Properties predicted by machine learning for known or invented materials (not calculations)

* amorphous SiO2/HfO2 stack with an oxide layer whose cations are 75% lead and 25% strontium: ML-r2SCAN (remark: a learned potential made the glass; this method failed a lab check; the HfO2 is largely crystalline) threshold shift -1.012 V
* GeAsSe glass (atomic ratio Ge:As:Se = 15:17:68): ML-r²SCAN+rVV10 (remark: a learned potential made the glass) density 4.23 g/cm³
* R-3m TlBiS2(10-11)/I-42d CuGaSe2(110) heterostructure: ML-r²SCAN+rVV10 with HSE06 band edges valence offset (film less substrate) -0.03 eV
* Zr16.3Sr16.3Mg9.2O58.2 glass: ML-r²SCAN with HSE06's shift (remark: a learned potential made the glass; this method failed a lab check) estimated Tauc gap 5.17 eV
* terbium yttrium nitride (TbYN2) in Fm-3m, #225, Y_{i} diffusion, ion charge: 3, path: the easiest: ML-r²SCAN on a learned potential's paths migration barrier 1.36 eV
* lanthanum zirconium selenide (La3Zr2Se) in P-3m1, #164: ML-r²SCAN+rVV10 plasma frequency 2.64 eV
* film of ZrZn on GaN(0001): ML-r2SCAN interface energy -0.01 J/m²
* (021)-oriented Ge4 O3 Si18 V2 Y3 surface in Cc, #9: ML-RPBE adsorption energy of H by RPBE -0.58 eV
* Al1 As1 Se1 Zn1 in R3m, #160, Ag atom occupying a Zn lattice site, growth conditions most conducive to defect formation: ML-r²SCAN with HSE06 band edges (remark: further charges may be stable) formation energy with Fermi level in mid gap 0.48 eV
* sodium zirconium fluoride (Na3Zr2F14) in Cmce, #64: ML-r2SCAN (remark: without LO-TO splitting) highest zone-center phonon frequency 625 cm⁻¹
* MoSi2(101) with a Pd(111) overlayer: ML-r²SCAN+rVV10 (remark: this method failed a lab check) work of separation 4.34 J/m²
* Si25.4Sr6.5Al4.3O63.8 glass: ML-r2SCAN (remark: a learned potential made the glass) static dielectric constant 6.03
* crystalline Zr3WN4 on amorphous Al2O3: ML-r2SCAN (remark: a learned potential made the glass; this method failed a lab check) effective work function 4.51 eV
* V15Fe5Ge16 in Pca21: ML-r2SCAN shear modulus 93 GPa
* Li8GeO3N2 in I-4m2, N vacancy: ML-HSE06 (remark: further charges may be stable) transition level above valence band (+1/0) 3.58 eV
* ZnSe/AlGaAs (Al content 68.75%) heterostructure grown on Ge(110): ML-HSE06 + SOC (remark: this method failed a lab check) hole barrier from the first layer into the second -0.67 eV